Estimated by a model fitted to DFT

hexagonal AlB$_{2}$(0001) on tetragonal TiAlN$_{2}$(001) [rock salt (100)] by surrogate r²SCAN+rVV10 => work of separation 2.8 J m⁻²
P-3m1 Ti2O(01-11) on I-42d CuBS2(110) by surrogate r²SCAN+rVV10 (remark: this method failed a lab check: work of separation) => work of separation 2.1 J m⁻²
fcc Cu(100) on L12 NbRh$_{3}$(100) by surrogate r²SCAN+rVV10 => work of separation 3.82 J m⁻²
hexagonal NbN(10-11) on tetragonal Ni$_{2}$B(101) by surrogate r²SCAN+rVV10 => work of separation 4.06 J m⁻²